A fitted model's guesses for known or invented materials (not calculations):

Within ML-r2SCAN meta-GGA, CsGeO(PO4) [Pna21, orthorhombic] is found to have an estimated E_g of 4.4 eV.